Surrogate-model predictions

BaNiO₃ (101̄0)/Ta₂O₅ (100) by ML-predicted r²SCAN+rVV10 => work of separation 0.92 J m⁻²
BaH<sub>2</sub> (100) [Pnma] on top of NaCl (100) [Fm-3m] by ML-predicted r²SCAN+rVV10 => work of separation 0.69 J m⁻²
MoO<sub>2</sub> (101) [P4<sub>2</sub>/mnm] on top of Li<sub>2</sub>O (111) [Fm-3m] by ML-predicted r²SCAN+rVV10 (remark: this method failed a lab check: work of separation) => work of separation 1.27 J m⁻²
Ti<sub>3</sub>SiC<sub>2</sub> (0001) [P6<sub>3</sub>/mmc] on top of Ni<sub>3</sub>Sn<sub>4</sub> (20-1) [C2/m] by ML-predicted r²SCAN+rVV10 => work of separation 3.63 J m⁻²
Ir (110) [Fm-3m] on top of Be (10-11) [P6<sub>3</sub>/mmc] by ML-predicted r²SCAN+rVV10 => work of separation 5.27 J m⁻²
I4/mcm Mo2B(211) on I4/m Nb5Te4(110) by ML-predicted r²SCAN+rVV10 => work of separation 2.14 J m⁻²
AuZn (100) [Pm-3m] on top of GaN (10-10) [P6<sub>3</sub>mc] by ML-predicted r²SCAN+rVV10 (remark: this method failed a lab check: work of separation) => work of separation 2.27 J m⁻²
Pb (001)/brookite-structured TiO<sub>2</sub> (001) interface by ML-predicted r²SCAN+rVV10 (remark: this method failed a lab check: a work of adhesion's change between two substrates) => work of separation 0.44 J m⁻²
P21/c HfO2(10-1) on I4/mcm BaTe2(112) by ML-predicted r²SCAN+rVV10 => work of separation 1.05 J m⁻²
CuAu (101)/HfGeO<sub>4</sub> (112) interface by ML-predicted r²SCAN+rVV10 (remark: this method failed a lab check: a work of adhesion's change between two substrates) => work of separation 1.16 J m⁻²
Pm-3m SrMg(100) on Fm-3m Al(110) by ML-predicted r²SCAN+rVV10 => work of separation 1.91 J m⁻²
TaB<sub>2</sub> (10-11) [P6/mmm] on top of YZn (110) [Pm-3m] by ML-predicted r²SCAN+rVV10 => work of separation 2.95 J m⁻²